README: all listed values are machine-learned estimates of what the stated method would give and should not be cited as calculations or measurements. Some random noise has been added.

At the ML-predicted r2SCAN level, the solute segregation energy (energy with the dopant at its preferred interface site less that with it in the semiconductor) for an interface between Y (hcp) and Ge(001) containing a single Be atom replacing Ge (remark: an idealized interface) is -1.4 eV.
The value we adopt for the ML-predicted r2SCAN interface segregation energy (referenced to the dopant inside the semiconductor, negative if the best interface site attracts it) of the Nb_i defect placed at the amorphous Tb2O3-on-Si(001) interface (remark: an idealized interface; a learned potential made the glass) is -5.6 eV.
For the interfacial segregation energy for an interstitial Ag atom at the interface of Ni3Si (Cu3Au type) on SiGe(001) (remark: an idealized interface), the ML-predicted r2SCAN value is -2.1 eV.
The ML-predicted r2SCAN value of the interface segregation energy for the Bi-on-Si substitution at the junction of Zr5Ge3 (Mn5Si3 type) and Si(111) (remark: an idealized interface) is -0.98 eV.
The predicted dopant segregation energy (best interface site relative to the semiconductor interior, negative if the interface is preferred) for the Zn_i defect at the boundary between Ge(110) and a film of Zr3Si2 (remark: an idealized interface), using ML-predicted r2SCAN, is -2.12 eV.
The ML-predicted r2SCAN prediction for the interfacial dopant segregation energy of interstitial Cl at the interface of Si(001) with an overlayer of ScGe (CrB type) (remark: an idealized interface) is -4.3 eV.
Note that the ML-predicted r2SCAN segregation energy for interstitial W at the buried interface of RhGe-covered Ge(001) (remark: an idealized interface) is -3.03 eV.
For the segregation energy (dopant energy at the best interface site minus that inside the semiconductor) of the TaMoN/Si(001) heterointerface hosting the N interstitial (remark: an idealized interface), ML-predicted r2SCAN yields -3.02 eV.
The segregation energy per atom (most stable interface position minus a position inside the semiconductor) for As substituting for Si at the boundary between SiGe(001) and a film of Pd3Pb (remark: an idealized interface), according to ML-predicted r2SCAN, is about -1.21 eV.
